According to ML-r2SCAN+rVV10, the neutral S vacancy (VS) in Al3AsS3 (Cm) (S-rich growth conditions) has an energy of formation of 3.08 eV.